Rough figures, taken from calculations and perturbed at random

alpha-Al2O3 (R-3c), Ca occupying one Al site in the first coordination shell of the H interstitial by approximate HSE06 → neutral binding energy 5.77 eV
HfZrO4 (Pc), nearest-neighbor pair of a Ta_Hf substitution and N in place of one O atom, an ordered alloy by approximate HSE06 (remark: some electrons of N_O–Ta_Hf(-5) may be the host's own; N_O–Ta_Hf(-5) may not be converged; some electrons of Ta_Hf(-4) may be the host's own) → binding energy for N_O(-1) + Ta_Hf(-4) → N_O–Ta_Hf(-5) -0.88 eV
tetragonal SrTiO3, La on Sr's site next to a vacancy of O by approximate HSE06 (remark: sensitive to the host's soft mode; the perfect host can distort, which the reference lacks) → equilibrium binding energy at the conduction band's bottom 0.48 eV
wurtzite AlN, Sc replacing an Al atom beside Be at an Al site by approximate HSE06 → defect-pair binding energy for Be_Al(-1) + Sc_Al(0) → Be_Al–Sc_Al(-1) 0.06 eV
zinc-blende CdTe, nearest-neighbor pair of interstitial H and Cl replacing a Te atom by approximate HSE06 → binding energy for all-neutral constituents 1.42 eV
ZB GaAs, 1NN complex of one Be atom in place of a host Ga atom with the Zn_Ga substitutional defect by approximate HSE06 → binding energy (positive if they attract) (Fermi level at mid-gap) -0.18 eV
4H-SiC, C atom occupying a Si site paired with Sc in place of one Si atom by approximate HSE06 → energy lowering upon pairing, C_Si(0) + Sc_Si(0) → C_Si–Sc_Si(0) 0.41 eV
cubic diamond (C), nearest-neighbour configuration of N on the C sublattice and Mg on the C sublattice by approximate HSE06 → binding energy of the pair in charge state -1 5 eV
hafnon, HfSiO4, La_Hf substitutional defect and Ti substituting for Hf side by side by approximate HSE06 → pair binding energy (La_Hf(-1) + Ti_Hf(-1) → La_Hf–Ti_Hf(-2)) 0.11 eV
Cu2O (Pn-3m), Zn_Cu substitutional defect adjacent to Cl on the O sublattice by approximate HSE06 → stabilization energy of the pair in Cl_O(+1) + Zn_Cu(0) → Cl_O–Zn_Cu(+1) 0.63 eV
polar orthorhombic HfO2, strontium in place of one hafnium atom next to yttrium replacing a hafnium atom by approximate HSE06 → binding energy (positive if they attract) (Sr_Hf(0) + Y_Hf(-1) → Sr_Hf–Y_Hf(-1)) 0.07 eV
zinc-blende ZnTe, P on Te's site next to interstitial H by approximate HSE06 → binding energy (attraction positive) for P_Te(-1) + H_i(+1) → P_Te–H_i(0) 1.1 eV